Machine-learning estimates, not calculations

Within surrogate r2SCAN+rVV10, Mg(0001) on Ta2O5(100) (B-type pentoxide structure) (remark: this method failed a lab check: a work of adhesion's change between two substrates) is found to have a separation work of 0.88 J m⁻².
a rhombohedral MgPdF6 (01-12)/orthorhombic Mg2SiO4 (010) junction was studied in surrogate r2SCAN+rVV10, where its ideal work of separation (W_sep) equals 1.48 J m⁻².
Within surrogate r2SCAN+rVV10, a cubic Laves phase NdPt2 (110)/cubic antiperovskite Ca3PN (110) junction (remark: this method failed a lab check: work of separation) is found to have an ideal work of separation (W_sep) of 1.87 J m⁻².
Within surrogate r2SCAN+rVV10, an orthorhombic Au2O3 (010)/tetragonal GeO2 (101) junction is found to have an ideal work of separation (W_sep) of 1.31 J m⁻².
a monoclinic ZrTe3 (001)/tetragonal Zr5Te4 (110) junction was studied in surrogate r2SCAN+rVV10, where its ideal work of separation (W_sep) equals 0.81 J m⁻².
a cubic TmMg (100)/α-Li3N (10-10) junction was studied in surrogate r2SCAN+rVV10 (remark: this method failed a lab check: work of separation), where its ideal work of separation (W_sep) equals 1.76 J m⁻².
a tetragonal MgH2 (100)/rhombohedral CaCN2 (11-20) junction was studied in surrogate r2SCAN+rVV10, where its ideal work of separation (W_sep) equals 0.57 J m⁻².
Within surrogate r2SCAN+rVV10, Fm-3m NaI(100) on P63/mmc Zr2N2S(0001) is found to have an ideal work of separation (W_sep) of 0.3 J m⁻².
Within surrogate r2SCAN+rVV10, a hexagonal AuSn (10-11)/cubic LaPd3 (100) junction is found to have an ideal work of separation (W_sep) of 2.62 J m⁻².
P63/mmc Ti2AlN(0001) on Fd-3m HfW2(110) was studied in surrogate r2SCAN+rVV10, where its ideal work of separation (W_sep) equals 4.46 J m⁻².
Within surrogate r2SCAN+rVV10, an α-Pt2Si (112)/tetragonal Mn2Au (001) junction is found to have an ideal work of separation (W_sep) of 3.27 J m⁻².
a tetragonal Hf3Si2 (100)/hexagonal CdSe (11-20) junction was studied in surrogate r2SCAN+rVV10 (remark: this method failed a lab check: work of separation), where its ideal work of separation (W_sep) equals 2.24 J m⁻².
Within surrogate r2SCAN+rVV10, a tetragonal PtS (100)/trigonal Pr2O3 (0001) junction is found to have an ideal work of separation (W_sep) of 1.42 J m⁻².
Within surrogate r2SCAN+rVV10, a tetragonal CuGaS2 (101)/hexagonal BaAgP (10-10) junction is found to have an ideal work of separation (W_sep) of 0.67 J m⁻².
a hexagonal Pt2Si3 (0001)/cubic YB6 (111) junction was studied in surrogate r2SCAN+rVV10, where its ideal work of separation (W_sep) equals 2.07 J m⁻².
a pyroxene-type BiGaO3 (001)/hexagonal ZnO (10-10) junction was studied in surrogate r2SCAN+rVV10, where its ideal work of separation (W_sep) equals 1.13 J m⁻².
Within surrogate r2SCAN+rVV10, a tetragonal TiAl3 (112)/hexagonal Ru (10-10) junction is found to have an ideal work of separation (W_sep) of 4.79 J m⁻².
Within surrogate r2SCAN+rVV10, a hexagonal K3Bi (10-10)/4H SiC (0001)A junction is found to have an ideal work of separation (W_sep) of 1.17 J m⁻².
I4/mmm NbPd3(001) on P63/mcm Zr5Al3C(10-10) was studied in surrogate r2SCAN+rVV10, where its ideal work of separation (W_sep) equals 4.41 J m⁻².
Within surrogate r2SCAN+rVV10, P6/mmm TaB2(10-11) on Fm-3m NiSi2(110) is found to have an ideal work of separation (W_sep) of 2.45 J m⁻².
Within surrogate r2SCAN+rVV10, P63/mmc Lu(10-11) on C2/m TiO(201) is found to have an ideal work of separation (W_sep) of 2.58 J m⁻².
a tetragonal TaP (103)/orthorhombic Co2Si (101) junction was studied in surrogate r2SCAN+rVV10, where its ideal work of separation (W_sep) equals 3.8 J m⁻².
Fm-3m Cu(100) on Pm-3m VIr3(110) was studied in surrogate r2SCAN+rVV10, where its ideal work of separation (W_sep) equals 3.91 J m⁻².
a face-centered cubic Ag (100)/rhombohedral PdCoO2 (0001) junction was studied in surrogate r2SCAN+rVV10, where its ideal work of separation (W_sep) equals 3.23 J m⁻².
Within surrogate r2SCAN+rVV10, P-3m1 PtTe2(0001) on Fm-3m Cu(111) is found to have an ideal work of separation (W_sep) of 1.44 J m⁻².
Pnma Ni2Si(001) on R-3m Sr3V2O8(0001) was studied in surrogate r2SCAN+rVV10 (remark: this method failed a lab check: work of separation), where its ideal work of separation (W_sep) equals 1.2 J m⁻².
Fm-3m NdTe(100) on Fm-3m HfB12(111) was studied in surrogate r2SCAN+rVV10, where its ideal work of separation (W_sep) equals 2.28 J m⁻².
Within surrogate r2SCAN+rVV10, a tetragonal TaMoN (001)/rhombohedral NiCl2 (0001) junction (remark: this method failed a lab check: work of separation) is found to have an ideal work of separation (W_sep) of 0.58 J m⁻².
Within surrogate r2SCAN+rVV10, a hexagonal Zr (10-11)/orthorhombic RuB2 (001) junction is found to have an ideal work of separation (W_sep) of 5.12 J m⁻².
a cubic NbC (100)/trigonal IrGe4 (10-11) junction was studied in surrogate r2SCAN+rVV10, where its ideal work of separation (W_sep) equals 1.77 J m⁻².
Within surrogate r2SCAN+rVV10, a tetragonal PaAs2 (001)/tetragonal ZnSiAs2 (100) junction (remark: this method failed a lab check: work of separation) is found to have an ideal work of separation (W_sep) of 0.67 J m⁻².
Fm-3m Au(100) on Fm-3m Co2MnSi(110) was studied in surrogate r2SCAN+rVV10, where its ideal work of separation (W_sep) equals 2.98 J m⁻².